# Properties predicted by machine learning for known or invented materials (not first-principles results)

compound & space group & system & theory & remark & result \\
\hline
Ti$_2$Ga$_3$ on top of 4H-SiC (000-1) & - & - & ML-DFT (r2SCAN) & - & interface energy E$_{int}$ 1.64 J m⁻² \\
BiOBr monolayer supported on Ti (11-20) & - & - & ML-r2SCAN+rVV10 with HSE06 band edges & this method failed a lab check & Schottky barrier to the conduction band -0.65 eV \\
GaAlTe2 & P-4m2 & Ga migration by the vacancy mechanism, charge: 1, path: the easiest & ML-r2SCAN+rVV10 on a learned potential's paths & - & E$_{mig}$ 1.03 eV \\
Ta5Nb10In3Mo & P-1 & - & ML-DFT (r2SCAN) & - & shear modulus 54 GPa \\
orthorhombic PbErCuSe$_3$ & Pnma, No. 62 & missing Er atom (V$_{\mathrm{Er}}$), under the most favorable growth conditions for the defect & ML-r2SCAN+rVV10 with HSE06 band edges & further charges may be stable & formation energy for E$_F$ in the middle of the band gap 0.07 eV \\
orthorhombic Cs$_2$BiWO$_4$(PO$_4$) & Pbcn, No. 60 & - & ML-DFT (r2SCAN) & - & m$_e$* 2.61 mₑ \\
tungsten containing dissolved scandium at 750 kelvin & - & - & ML-DFT (r2SCAN) & - & ΔG$_{seg}$ (bulk → GB) -0.70 eV \\
non-crystalline P$_{54}$Co$_{39}$Zr$_7$ & - & - & ML-DFT (r2SCAN) & a learned potential made the glass; the modulus is about 15% above a fully relaxed glass's & Young modulus 145 GPa \\
cubic calcium monosulfide & Fm-3m, No. 225 & substitutional N on the S site (N$_{\mathrm{S}}$) & ML-DD-RSH-CAM & further charges may be stable & transition level ε(0/−) measured from the VBM 2.03 eV \\
orthorhombic YAgSnS$_3$ & Pnma, No. 62 & - & ML-r2SCAN0 & - & optical dielectric constant 7.37 \\
tetragonal K$_4$PaPu$_3$S$_8$ (113) & P4/mmm, No. 123 & - & ML-DFT (PBEsol) & - & E$_{surf}$ 0.51 J m⁻² \\
rhombohedral NaYS$_2$ (0001) on top of rhombohedral RbPrSe$_2$ (0001) & - & - & ML-r2SCAN+rVV10 with HSE06 band edges & 4f levels left out & valence-band edge of NaYS$_2$ above that of RbPrSe$_2$ -0.48 eV \\
monoclinic ZrAsP & C2/m, No. 12 & - & ML-r2SCAN, quasi-harmonic to first order & - & mean linear thermal expansion coefficient at room temperature from r2SCAN 9.2 ×10⁻⁶ K⁻¹ \\
Pd & Fm-3m & dilute Bi solute & ML-DFT (r2SCAN) & - & solution energy relative to the elemental solute -0.96 eV \\
cubic Bi$_2$ZnS$_4$ & Fd-3m, No. 227 & at a temperature of 300 K & ML-r2SCAN+rVV10 & - & isotopically pure lattice thermal conductivity 2.55 W/mK \\
trigonal Li$_{15}$Mg$_9$Au$_{11}$IrIn$_{12}$ & P3m1, No. 156 & - & ML-r2SCAN+rVV10 & - & bulk modulus B 66 GPa \\
orthorhombic Sr$_6$Zr$_2$Mg & Immm, No. 71 & - & ML-DFT (r2SCAN) & - & intraband plasma frequency 1.46 eV \\
rhombohedral CdIn$_4$P$_4$Te (11-20) & R3m, No. 160 & from the bulk band edges & ML-hybrid DFT (HSE06) & - & ionization energy 5.22 eV \\
triclinic AgIn$_8$(NF$_6$)$_7$F$_6$ & P1, No. 1 & - & ML-DFT (r2SCAN) & - & shear modulus 8.3 GPa \\
tetragonal Ba$_4$Sn$_3$O$_{10}$ & I4/mmm, No. 139 & substitutional Sb on the Sn site (Sb$_{\mathrm{Sn}}$) & ML-hybrid DFT (HSE06) & further charges may be stable & transition level ε(+/0) measured from the VBM 3.14 eV \\
tetragonal dicalcium germanate & I4/mmm, No. 139 & substitutional In on the Ge site (In$_{\mathrm{Ge}}$) & ML-hybrid DFT (HSE06) & further charges may be stable & transition level ε(0/−) measured from the VBM 0.58 eV \\
SrMnO2 & P63mc & interstitial Mn & ML-r2SCAN with HSE06 band edges & further charges may be stable & transition level ε(+/0) measured from the VBM 2.78 eV \\
Pb2VF8 & C2/m & - & ML-hybrid DFT (HSE06) & - & predicted energy gap 3.32 eV \\
orthorhombic ordered Hf$_{0.5}$Ti$_{0.5}$O$_2$ & P2$_1$2$_1$2$_1$, No. 19 & - & ML-DFT (r2SCAN) & - & ion-clamped dielectric constant (r²SCAN) 5.54 \\
monoclinic AgCuTiSe$_3$ & P2$_1$/m, No. 11 & neutral missing Se atom (V$_{\mathrm{Se}}$), Se-rich conditions & ML-r2SCAN+rVV10 & - & ΔE$_f$ 1.75 eV \\
monoclinic Zr$_6$Ga$_{15}$Sn$_2$C$_{13}$ & P2$_1$/c, No. 14 & - & ML-DFT (r2SCAN) & - & intraband plasma frequency 2.77 eV \\
orthorhombic La$_2$NiRuAl$_4$ & Amm2, No. 38 & - & ML-DFT (r2SCAN) & - & shear modulus 40.0 GPa \\
orthorhombic CsCeZnS$_3$ & Cmcm, No. 63 & - & ML-DFT (r2SCAN) & - & ion-clamped dielectric constant (r²SCAN) 4.48 \\
PtTe$_2$ monolayer supported on Rh (100) & - & - & ML-r2SCAN+rVV10 & - & work per unit area to rigidly separate the interface 2.18 J m⁻² \\
amorphous P0.5La0.5O1.22N0.52 on GaN & - & - & ML-r2SCAN with hybrid band edges & a learned potential made the glass; this method failed a lab check & conduction-band edge of P$_{0.5}$La$_{0.5}$O$_{1.22}$N$_{0.52}$ above that of GaN 2.54 eV \\
Eu2InBi2Cl & P212121 & - & ML-r2SCAN+rVV10 & - & enthalpy of formation -1.24 eV per atom \\
monoclinic HfPt$_2$In & C2/m, No. 12 & neutral missing In atom (V$_{\mathrm{In}}$), In-rich conditions & ML-DFT (r2SCAN) & - & ΔE$_f$ 1.98 eV \\